Machine-learning estimates, not calculations

compound  space group  system  method  remark  result
4H-SiC  P63mc  Be on C's site next to S on C's site  ML-predicted HSE06  shallow levels aren't counted  transition level above valence band (+1/0) 0.75 eV
monoclinic hafnium dioxide  -  La_Hf-Niᵢ pair  ML-HSE06  shallow levels aren't counted  transition level below conduction band (-2/-3) 0.07 eV